Estimates, from a fitted model

For each compound: ML-estimated C_44 [gigapascals]; ML-estimated mean atomic volume [Å³/atom]; ML-estimated formation energy [eV per atom]
Na₀.₉₆Rb₀.₀₄ is 3.52 42.0 0.01
SrHf(AlO₃)₂ is 137 10.58 -3.60
Ta₂TeO₆ is 65 13.53 -2.48
Cl2CsRb is 5.6 35.8 -2.27
CeB₂Pt₂C is 81 13.18 -0.66
As8La2Sn4Zn is 30.0 24.9 -0.53
NdB12 is 207 8.31 -0.30
Mo₃Sb₆.₃Te₀.₇ (Im3̄m) is 70 22.2 -0.13
CaAgF3 is 21.7 14.39 -2.93
F₂ (P6₃/mmc) is 1.35 15.11 -0.22
Sr₃Li₃Al₂F₁₅ is 36.1 12.43 -3.89
Er₀.₀₁Lu₀.₉₉ is 28.4 29.6 -0.12
Nb₀.₇Mo₀.₃ is 38.9 17.16 -0.08
AuSn₃ is 14.5 24.5 -0.11
Sb₅Cd₆ is 14.2 28.9 -0.06
LiNi₂Ge (Fm3̄m) is 94 11.24 -0.40
HoC₀.₉B₂Si₀.₁Ni₂ is 66 10.90 -0.53
Al1.9Ca0.081Cu0.069Fe2.925O12Se0.15Si2.85 is 92 9.69 -2.71
Cu₀.₉₂Au₀.₀₈ is 74 12.20 -0.02
Co₃.₀₄Sb₀.₀₄₄N₀.₈₃₆Ta₀.₀₈ (Pm3̄m) is 79 10.38 -0.03
NaDyF₄ is 33.8 12.81 -4.00
Hg₀.₉₁Cd₀.₀₉Te (F4̄3m) is 18.9 33.6 -0.19
Mg₀.₁₁Fe₀.₈₉O is 57 10.23 -1.64
SrPt₃O₄ is 64 12.70 -1.23
Cu3Fe is 79 11.95 0.08
Cs₆InCo₂RuPt₃ is 3.68 39.0 -0.12
PdAs is 36.0 16.76 -0.40
Al0.8Co6.32W0.352Au0.528 is 120 11.99 -0.08
K₀.₉₂Rb₀.₀₈Cl (Pm3̄m) is 5.9 31.7 -2.27
FeCu₂Si is 101 11.65 -0.12
TiSi0.038C0.912 (Fm-3m) is 175 10.72 -0.97
TlCsI₂ (Fm3̄m) is 4.55 45.9 -1.18